compound  symmetry  method  estimated band gap [eV]
Al3Ni2PdZr3  P-62m  ML-r2SCAN meta-GGA  0.00